Formula; Space group; System; Functional; Remark; Result
amorphous Al61La32As4Ti3 oxide; -; -; ML-DFT-r2SCAN; a learned potential made the glass; energy of formation (E_form) -3.30 eV/atom
RbYbF4; R-3c; temperature: 300 K; ML-DFT-r2SCAN; -; lattice thermal conductivity κ_pure of isotopically pure material 2.37 W m-1 K-1
amorphous W57Ti32Fe11 oxide; -; -; ML-r2SCAN+rVV10; a learned potential made the glass; Young's modulus 50.3 GPa
amorphous TeO2–BaO–PbO (61 mol% TeO2, 20 mol% BaO, 19 mol% PbO); -; -; ML-r2SCAN with HSE06's shift; "a learned potential made the glass; this method failed a lab check"; predicted Tauc optical gap 3.61 eV
GeO; P6_3mc; -; ML-DFT-r2SCAN; -; shear modulus μ 17.5 GPa
Ti5Al2Sn (100) surface; I4/mmm; -; ML-DFT-r2SCAN; -; work function 4.15 eV
amorphous Ta2O5–Y2O3–Al2O3 (63 mol% Ta2O5, 19 mol% Y2O3, 18 mol% Al2O3); -; -; ML-r2SCAN with HSE06's shift; "a learned potential made the glass; this method failed a lab check"; predicted Tauc optical gap 4.85 eV
hexagonal BaNiO3(10-10)/tetragonal PbTiO3(210); -; -; ML-r2SCAN+rVV10; this method failed a lab check; ideal work of separation (W_sep) 1.15 J/m^2
LaAl0.25Y0.75O3/CaHfO3 on SrTiO3(001); -; -; an ML model of a dielectric-dependent hybrid+SOC; this method failed a lab check; conduction band offset of CaHfO3 with respect to LaAl0.25Y0.75O3 -0.50 eV
Rh(001)/LiGaO2(010) (β-NaFeO2 structure) interface; -; -; ML-r2SCAN+rVV10 with HSE06 band edges; -; n-type SBH 1.86 eV
ordered Ti0.4Zr0.6Ge; R-3m; -; ML-DFT-r2SCAN; -; bulk modulus K 121 GPa
Sr3Si2Ge2Ir4; I-43m; (100) surface; ML-DFT-PBEsol; -; surface energy γ 1.30 J/m^2